Machine-learning estimates, not calculations

| Crystal | Space group | Case | Theory | Result |
|---|---|---|---|---|
| beta-Ga2O3 | C2/m | complex of Mn at an interstitial site and the Li-on-Ga substitution at nearest-neighbour separation | ML-HSE06 | binding energy (positive if they attract) (between neutral defects) 5.96 eV |
| bulk 2H-MoS2 | - | Al substituting for Mo next to C replacing a S atom | ML-predicted HSE06 | binding energy when E_F lies at the conduction band's bottom -0.65 eV |
| m-HfO2 | - | B occupying one Hf site as a nearest neighbour of an interstitial Fe atom | ML-HSE06 | binding energy at E_F = the host's own trapped hole's level 1.29 eV |
| wurtzite AlN | - | Se substituting for N with the P_Al substitutional defect as its nearest neighbour | surrogate HSE06 | binding energy with the Fermi level at the conduction band's bottom 2.38 eV |
| rock-salt MgO | - | interstitial Co next to interstitial Fe | ML-HSE06 | binding energy (positive if they attract) (Co_i(+1) + Fe_i(+1) → Co_i–Fe_i(+2)) -0.14 eV |
| bulk 2H-WSe2 | - | complex of substitutional N on the Se sublattice and Na replacing a W atom | surrogate HSE06 | reaction energy gain for N_Se(-1) + Na_W(-2) → N_Se–Na_W(-3) -0.05 eV |
| baddeleyite (ZrO2) | - | Mg_Zr-Na_i pair | ML-predicted HSE06 | energy gain upon Mg_Zr(-2) + Na_i(+1) → Mg_Zr–Na_i(-1) 1.07 eV |
| bixbyite Y2O3 | - | Cl at an interstitial site directly beside Te on the O sublattice | surrogate HSE06 | pair binding energy (Te_O(0) + Cl_i(+1) → Te_O–Cl_i(+1)) 1.01 eV |
| 2H-WS2 | P63/mmc | one K atom in an interstitial position paired with substitutional Zn on the W site at nearest-neighbour distance | estimated HSE06 | binding energy, neutral complex from neutral partners 2 eV |
| hexagonal La2O3 | P-3m1 | As on the O site paired with a Nb atom occupying a La site | ML-predicted HSE06 | complex binding energy for total charge +3 0.94 eV |
| 4H-SiC | - | Be replacing a C atom paired with I in place of one C atom | estimated HSE06 | fixed-charge binding energy for Be_C(-1) + I_C(+3) → Be_C–I_C(+2) 1.87 eV |
| wurtzite GaN | - | F at an interstitial site next to the C_N substitutional defect | ML-predicted HSE06 | binding energy with pair and constituents neutral 1.78 eV |
| Hf0.5Zr0.5O2 in hafnia's polar orthorhombic form, with Hf and Zr in alternate (001) planes | - | Al substituting for Zr immediately neighbouring the Cu_i defect | ML-estimated HSE06 | reaction energy gain for Al_Zr(-1) + Cu_i(-1) → Al_Zr–Cu_i(-2) 0.34 eV |
| θ-Al2O3 | - | Li at an Al site next to Sr on the Al site | ML-HSE06 | binding energy evaluated at mid-gap -0.73 eV |
| cubic InP | F-43m | nearest-neighbor pair of a Mn_i interstitial and Be on the In site | ML-estimated HSE06 | binding energy of the complex formed via Be_In(-1) + Mn_i(+2) → Be_In–Mn_i(+1) 1.04 eV |
| bixbyite In2O3 | Ia-3 | S in place of one O atom beside Al in place of one In atom | estimated HSE06 | binding energy (positive if they attract) (between neutral defects) 0.32 eV |
| BN | F-43m | Co atom at an interstitial site beside Mg on the B site | estimated HSE06 | binding energy of the +1 complex 2.31 eV |
| zinc-blende GaAs | - | nearest-neighbor pair of Cl in place of one As atom and substitutional Be on the Ga sublattice | estimated HSE06 | binding energy for all-neutral constituents 1.67 eV |
| InGaZnO4 | P2/m | Fe on In's site next to Si on Zn's site, an ordered alloy | ML-estimated HSE06 | binding energy for E_F pinned at the conduction band's bottom 0.7 eV |
| low quartz (SiO2) | - | Al atom occupying a Si site paired with interstitial Li | ML-estimated HSE06 | complex binding energy for total charge 0 1.28 eV |
| diamond | - | complex of B on the C site and substitutional Si on the C sublattice | ML-estimated HSE06 | pair binding energy at total charge 0 0.29 eV |
| cubic AlAs | - | As monovacancy as a nearest neighbour of the Li_i defect | ML-estimated HSE06 | energy released by the reaction v_As(-1) + Li_i(+1) + 2 e⁻ → v_As–Li_i(-2) 1.2 eV |
| beta-Si3N4 | - | Si on the N site beside a Nb_Si substitution | surrogate HSE06 | charge-conserving binding energy for Nb_Si(+1) + Si_N(+1) → Nb_Si–Si_N(+2) 0.01 eV |
| silicon | - | complex of substitutional Mo on the Si sublattice and a Si vacancy | ML-HSE06 | pair binding energy (Mo_Si(+1) + v_Si(-1) → Mo_Si–v_Si(0)) 2.68 eV |
| wurtzite ZnO | - | C-on-O substitution and the N-on-O substitution on neighbouring sites | ML-estimated HSE06 | binding energy, neutral complex from neutral partners 1.03 eV |
| bromellite (BeO) | - | nearest-neighbor pair of a Ti_Be substitution and Hf in place of one Be atom | surrogate HSE06 | binding energy of the complex formed via Hf_Be(-2) + Ti_Be(0) → Hf_Be–Ti_Be(-2) 2.21 eV |
| zinc-blende ZnS | F-43m | As on S's site next to interstitial F | ML-estimated HSE06 | binding energy (attraction positive) for As_S(0) + F_i(-1) → As_S–F_i(-1) 0.3 eV |
| ZrSiO4 | I41/amd | aluminum in place of one zirconium atom next to titanium substituting for silicon | ML-estimated HSE06 | binding energy with pair and constituents neutral 0.42 eV |
| zinc-blende GaP | - | Se_P-V_Ga complex | ML-HSE06 | complex binding energy, Se_P(+1) + v_Ga(-3) → Se_P–v_Ga(-2) 1.75 eV |
| germanium | - | complex of a Zr atom occupying a Ge site and an extra, interstitial O atom | ML-predicted HSE06 | binding energy (Fermi level at the conduction band's bottom) 0.58 eV |
| rutile SnO2 | P42/mnm | nearest-neighbor pair of Mo on the Sn site and F at an O site | estimated HSE06 | binding energy evaluated at the conduction band's bottom 0.15 eV |
| CuAu-I ordered InGaAs2 | P-4m2 | nearest-neighbor pair of a Te_As substitution and substitutional aluminum on the indium sublattice, an ordered alloy | ML-HSE06 | binding energy (positive if they attract) (Al_In(0) + Te_As(+1) → Al_In–Te_As(+1)) -0.04 eV |